Estimated by a model fitted to DFT

Cu(100) [Fm-3m] deposited on BeTe(100) [F-43m] by ML-predicted r2SCAN+rVV10 (remark: this method failed a lab check: work of separation) → work of separation 1.68 J/m²
PdCoO2(0001) [R-3m] deposited on BiVO4(11-1) [C2/c] by ML-predicted r2SCAN+rVV10 (remark: this method failed a lab check: work of separation) → work of separation 1.84 J/m²